A fitted model's guesses for known or invented materials:

| formula | space group | system | functional | remark | result |
|---|---|---|---|---|---|
| crystalline HfMoC$_2$ electrode on HfO$_2$ | - | - | ML-r²SCAN | a learned potential made the glass | unrelaxed work of adhesion 1.99 J/m^2 |
| crystalline Ta$_3$NbC$_4$ electrode on ZrO$_2$ | - | - | ML-r²SCAN | a learned potential made the glass | unrelaxed work of adhesion 2.01 J/m^2 |
| Zr$_4$TiTe$_8$Rh$_3$ | Pm | Te_Zr + Zr_Te antisite pair, charge: 0 | ML-r²SCAN+rVV10 | - | energy required to interchange two atoms on nearby lattice sites 3.36 eV |
| Ge–Ta$_{0.9}$Nb$_{0.1}$O$_{2.5}$ interface | - | - | ML-r²SCAN with hybrid band edges | a learned potential made the glass; this method failed a lab check | conduction band discontinuity ΔE$_c$ (positive if higher in Ta$_{0.9}$Nb$_{0.1}$O$_{2.5}$) 1.47 eV |
| K$_3$NpGe$_5$Se$_4$O$_6$ | Immm | - | ML-r²SCAN+rVV10 | - | estimated electronic band gap 0.54 eV |
| TiIr$_2$O$_6$(11$\bar{2}$1) slab | P321 | - | ML-r²SCAN | - | surface energy σ 1.63 J/m^2 |
| Ag$_2$PdZrF$_8$ | P$\bar{1}$ | - | ML-r²SCAN | - | static k value 7.9 |
| cubic PdCu$_3$(110)/orthorhombic Si$_2$N$_2$O(110) interface | - | - | ML-r²SCAN+rVV10 with HSE06 band edges | this method failed a lab check | n-type barrier height 4.22 eV |
| Sr$_3$LaSn$_3$F$_{19}$ | C2/c | - | ML-r²SCAN | without LO-TO splitting | maximum zone-center phonon frequency (no LO-TO splitting) 555 1/cm |
| melilite-type Ba$_2$ZnGe$_2$O$_7$ | - | Li incorporated on the Zn sublattice | ML-DD-RSH-CAM | further charges may be stable | (0/1-) CTL above the VBM 2.61 eV |
| AlGaN$_2$(10$\bar{1}$0)/Y$_3$Ge$_5$ interface | - | - | ML-r²SCAN | - | interface energy per unit area 0.60 J/m^2 |
| Ni$_{67}$Al$_{33}$ amorphous alloy (at.%) | - | - | ML-r²SCAN | a learned potential made the glass; the modulus is about 15% above a fully relaxed glass's | E 126 GPa |
| trigonal Sm$_2$O$_2$S(01$\bar{1}$1)/cubic BeS(110) heterojunction | - | - | ML-r²SCAN+rVV10 with HSE06 band edges | 4f levels left out | valence band discontinuity ΔE$_v$ (positive if higher in Sm$_2$O$_2$S) -0.16 eV |
| LiB$_2$Ge$_5$N | Amm2 | - | ML-HSE06 | - | estimated electronic band gap 0.62 eV |
| a-C$_{96}$H$_4$ (mass density 2.639 g cm⁻³) | - | - | ML-r²SCAN+rVV10 | a learned potential made the glass | energy of formation from the elements 0.57 eV/atom |
| monolayer MoSi2N4 on IrO2(110) | - | - | ML-r²SCAN+rVV10 | - | rigid work of separation 0.51 J/m^2 |